# A fitted model's guesses for real and hypothetical materials (not calculations)

Crystal	Symmetry	Case	Functional	Electron affinity (EA) [eV]
(1 0 3) tetragonal Ca3In2O6 surface	I4/mmm	from the bulk band edges	ML-hybrid DFT (HSE06)	2.30